ML-r2SCAN+rVV10 predicts that the Pm3̄m SmRh(100)/Pm3̄m ScPd₃(100) interface, fit 2 (remark: this method failed a lab check) has a work of separation of 3.96 J/m².
ML-r2SCAN meta-GGA gives non-crystalline (Al₂O₃)₀.₃₀₇(GeO₂)₀.₄₈₄(SiO₂)₀.₂₀₉ (remark: a learned potential made the glass) a static dielectric constant of 7.16.
ML-r2SCAN meta-GGA predicts that NaSr3SbO6 (C2/c) has a bulk modulus of 94 GPa.
ML-r2SCAN meta-GGA gives Sc₄Pd₅Pt (C2/m) (remark: without LO-TO splitting) a highest zone-center phonon frequency of 239 cm⁻¹.
ML-r2SCAN+rVV10 gives a (0001)-oriented surface of MoSi₄ (P3̄m1) a work function of 4.87 eV.
ML-HSE06 hybrid DFT predicts that Y₂MgGeO₆ (P2₁/c) has an electronic permittivity of 3.73.
ML-r2SCAN+U gives NpZnGaMoO₈ (P1̄) an estimated band gap of 1.59 eV.
ML-r2SCAN with hybrid band edges predicts that amorphous Dy0.7Nd0.3O1.5 on 4H-SiC (remark: a learned potential made the glass; this method failed a lab check; 4f levels left out) has an electron barrier of -0.24 eV.
ML-r2SCAN with HSE06's shift predicts that amorphous Cu49B29Y22 oxide (remark: a learned potential made the glass; this method failed a lab check) has an estimated Tauc gap of 3.95 eV.
ML-r2SCAN meta-GGA predicts that Li₆PtMg (I4₁/amd) has an estimated band gap of 0.00 eV.
ML-r2SCAN+rVV10 with HSE06 band edges predicts that Fe(110) deposited on KBr(001) has an electron barrier of 1.86 eV.
ML-r2SCAN+rVV10 gives non-crystalline (La₂O₃)₀.₈₂(Y₂O₃)₀.₁₈ (remark: a learned potential made the glass) a Young's modulus of 80 GPa.
ML-r2SCAN meta-GGA predicts that amorphous Ta58Ba32Zr10 oxide (remark: a learned potential made the glass) has a static dielectric constant of 15.9.
ML-HSE06 on a learned potential's paths gives vacancy-mediated Cu self-diffusion in SrCuSbOP₂ (P2₁/m) (ion charge: 1, path: the easiest) a migration barrier of 0.68 eV.
ML-r2SCAN meta-GGA gives a (102)-oriented surface of ordered Sn₀.₂₅Ge₀.₂₅Si₀.₅ (I4̄2d) a surface energy of 1.14 J/m².
ML-r2SCAN meta-GGA predicts that a (010)-oriented surface of DyLuSO₂ (Pc) (remark: 4f levels left out) has an ionization potential of 5.62 eV.
ML-r2SCAN meta-GGA predicts that non-crystalline (SiO₂)₀.₆₆₇(Al₂O₃)₀.₂₂₇(Y₂O₃)₀.₁₀₇ (remark: a learned potential made the glass) has an estimated gap with tail states of 4.61 eV.
ML-r2SCAN+U predicts that Ca₆Hf₂ZrMo₃O₁₈ (C2/m) has a mean electron effective mass of 1.74 electron masses.
ML-r2SCAN meta-GGA predicts that SrTaO₃ (Pm3̄m) has a mean linear thermal expansion at 300 K of 7.4 ppm/K.
ML-r2SCAN+rVV10 predicts that the (001) surface of TlRuCl3 (Pnma) has an ionization potential of 4.73 eV.
ML-r2SCAN meta-GGA gives Y₃RhZn₂ (P3̄m1) a bulk modulus of 81 GPa.
ML-r2SCAN+rVV10 gives Ba₂BiTlSe₅ (Cmc2₁) a mean lattice thermal conductivity with one isotope of each element at 300 K by the Boltzmann equation in r2SCAN of 0.87 W/(m K).
ML-r2SCAN+rVV10 gives PbGe₃S₄ (Pm3̄m) a bulk modulus of 66 GPa.
ML-r2SCAN+rVV10 predicts that Pm-3m LaAlO3(110) on P63mc CdS(11-20) (remark: this method failed a lab check) has a work of separation of 0.74 J/m².
ML-r2SCAN meta-GGA predicts that HgHfO3 (R-3c) has an estimated band gap of 1.78 eV.
ML-r2SCAN meta-GGA gives Al₁₂C₃N₈ (P1) a mean electron effective mass of 0.39 electron masses.
ML-HSE06 hybrid DFT gives H at an interstitial site in Zn₃SeO₂ (Fdd2) (remark: further charges may be stable) a transition level above valence band (+1/0) of 2.04 eV.
ML-r2SCAN meta-GGA predicts that Ta₃Te (Pm3̄n) has a mean linear thermal expansion at 300 K of 7.5 ppm/K.
ML-HSE06 hybrid DFT gives YMg₄Au₃O₁₂ (Im3̄) an estimated band gap of 0.90 eV.
ML-r2SCAN+rVV10 with HSE06 band edges gives monolayer GeSe on Pd(110) (remark: this method failed a lab check) an electron barrier of 1.00 eV.
ML-r2SCAN+rVV10 with HSE06 band edges predicts that Pnma TiSi(210) on Pbcn AlTaO₄(001) (remark: this method failed a lab check) has an electron barrier of 0.73 eV.
an ML model of a dielectric-dependent hybrid + spin-orbit coupling predicts that the β-(Al₀.₂₅Ga₀.₇₅)₂O₃–β-AlIn₀.₅Ga₀.₅O₃ heterointerface (substrate: β-Al₀.₂₅Ga₁.₇₅O₃(001)) (remark: this method failed a lab check) has an electron barrier from the first layer into the second of -0.28 eV.